Machine-learning estimates, not calculations

Hafnium-site rhenium next to oxygen-site phosphorus (ReHf–PO) in m-hafnium(IV) oxide was studied in ML-predicted HSE06, where its binding energy (energy cost of separating the pair) for Fermi level at the host's own trapped hole's level equals -4.31 eV.